Learned estimates of DFT results for possibly hypothetical materials (not calculations):

Ca5(BO3)3F (space group Pnma, orthorhombic) by ML-r2SCAN (remark: without LO-TO splitting) → top optical phonon 1363 cm⁻¹